- calcium tetraborate [C2/c, No. 15], neutral B monovacancy (VB), B-rich limit: ML-DFT-r2SCAN unrelaxed defect formation energy 11 eV
- Pd2SnTe3 [P-3m1, No. 164]: ML-DFT-r2SCAN bulk modulus of elasticity 56 GPa
- MnZr3Se6 [R-3]: ML-DFT-r2SCAN ρλ figure of merit along the worst transport axis 140 ×10⁻¹⁶ Ω m²
- Ti8Zn8ReSi2N20 [P1]: ML-DFT-r2SCAN energy of the lowest non-ferromagnetic order relative to the ferromagnetic state -2 meV per magnetic atom
- Sr7Hf(LaO3)6 [R-3]: ML-DFT-r2SCAN cohesive energy per atom 6.3 eV per atom
- AsPSe2Sn [P21/m, No. 11]: ML-r2SCAN+rVV10 splitting of the top two valence bands 0.39 eV
- Rh2GeAl [P4/mmm]: ML-DFT-r2SCAN universal anisotropic index 0.9
- Br5In2LiSn [Cmc21, No. 36]: ML-DFT-HSE06 reflectance in the transparent region below the gap 0.15
- ordered In0.8Al0.2N [P21, No. 4]: ML-r2SCANh predicted smallest valence-to-conduction band separation at the same k-point 1.4 eV
- Bi2Rb3Se6Y [C2/m, No. 12]: ML-r2SCAN+rVV10 shifted to the HSE06 gap Abbe coefficient 6.1
- Ba2RhGeIn4 [Amm2]: ML-DFT-r2SCAN DOS at E_F 0.45 per eV per atom
- MoNi(001) [I41/amd] with an Au(111) overlayer: ML-r2SCAN+rVV10 contact potential difference (CPD) 0.5 eV